According to ML-r²SCAN, orthorhombic Ca2Ge has a bulk modulus B0 of 38 GPa.
At the ML-r2SCAN+U level, Mg3Mn2O7 in I4/mmm shows a valence-band hole effective mass of 2.4 m_0.
According to ML-r2SCAN+rVV10, K2EuBr4 in Pbam has a valence-band hole effective mass of 39 m_0.
At the ML-HSE06 level, Tl2AgVTe2Se2 in Fdd2 shows an estimated Eg of 1.3 eV.
According to ML-r2SCAN with hybrid band edges, the InGaAs2–Zr0.9Si0.1O2 interface (remark: a learned potential made the glass; this method failed a lab check) has a conduction band offset (Zr0.9Si0.1O2 minus InGaAs2) of 2.5 eV.
According to ML-HSE06 + SOC, In0.3125Al0.4375Ga0.25As0.1875P0.8125/In0.875Al0.125As, pseudomorphic on GaAs(001) (remark: this method failed a lab check) has an electron barrier from In0.3125Al0.4375Ga0.25As0.1875P0.8125 into In0.875Al0.125As of -0.6 eV.
At the ML-HSE06 + SOC level, Al0.375Ga0.625As0.8125P0.1875/CdS0.6875Te0.3125, pseudomorphic on InP0.9375Sb0.0625(110) (remark: this method failed a lab check) shows a hole barrier from Al0.375Ga0.625As0.8125P0.1875 into CdS0.6875Te0.3125 of 0.5 eV.
According to ML-r²SCAN, YBiO2S in P3m1 has a valence-band hole effective mass of 1.0 m_0.
According to ML-r2SCAN+rVV10, Rb4CdCl6 in R-3c has a G-modulus of 10 GPa.
At the ML-RPBE level, the (130) surface of PbNi4Te3 in Cmmm shows a N adsorption energy (RPBE) of 1.5 eV.
At the ML-r²SCAN level, BaSrCr2As2O8 in Cm shows an εs of 12.
At the ML-HSE06 level, a (001)-oriented CsNbF6 surface in P4_2/mcm (from the bulk band edges) shows a VBM depth below vacuum of 10.4 eV.
At the ML-r²SCAN level, Ag4CoGe2S7 in C2 shows an estimated Eg of 1.0 eV.
According to ML-r²SCAN, a (110)-oriented Gd2Mo4O15 surface in P2_1/c (from the bulk band edges) has a VBM depth below vacuum of 8.5 eV.
According to ML-r2SCAN+rVV10 with HSE06 band edges, a Sb-on-Ga antisite defect (Sb(Ga)) in GaAl2Sb3 in Cc (defect formation energy minimized over growth conditions) (remark: further charges may be stable) has a defect formation energy with EF halfway between the VBM and CBM of 1.8 eV.
According to ML-r2SCAN+D3, a-Si24As31Te42Se3 (remark: a learned potential made the glass) has an estimated band gap excluding tail states of 1.3 eV.